Estimated by a model fitted to DFT

P6/mmm LaZn5(10-10) on P42/mnm IrO2(110) / estimated r2SCAN+rVV10 / W_sep: 3.83 J/m²
LaPd3(100) [Pm-3m] on top of YB6(111) [Pm-3m] / estimated r2SCAN+rVV10 / W_sep: 2.61 J/m²
HfS3(001) [P21/m] on top of InAs(110) [F-43m] / estimated r2SCAN+rVV10 / W_sep: 0.26 J/m²
Fm-3m Ni(110) on P63/mmc LaSeF(10-10) / estimated r2SCAN+rVV10 (remark: this method failed a lab check: work of separation) / W_sep: 0.63 J/m²
Fm-3m Ni(111) on Pa-3 ZnSe2(100) / estimated r2SCAN+rVV10 (remark: this method failed a lab check: work of separation) / W_sep: 2.04 J/m²
TaN(100) [Fm-3m] on top of LaMg2(100) [Fd-3m] / estimated r2SCAN+rVV10 / W_sep: 2.1 J/m²
YSi(001) [Cmcm] on top of NbSi2(0001) [P6222] / estimated r2SCAN+rVV10 / W_sep: 2.43 J/m²
TiSi(110)/AgMg(110) interface / estimated r2SCAN+rVV10 (remark: this method has passed no lab check, and failed one on pairs that react) / W_sep: 1.86 J/m²
Im-3m Ta(100) on P4/nmm InBi(001) / estimated r2SCAN+rVV10 / W_sep: 2.47 J/m²
YPt2(111) [Fd-3m] on top of VRh3(100) [Pm-3m] / estimated r2SCAN+rVV10 / W_sep: 4.37 J/m²
Sr4As2O(001) [I4/mmm] on top of InBO3(10-14) [R-3c] / estimated r2SCAN+rVV10 / W_sep: 1.16 J/m²
I41/amd YSi2(001) on Fm-3m LaH2(110) / estimated r2SCAN+rVV10 / W_sep: 1.53 J/m²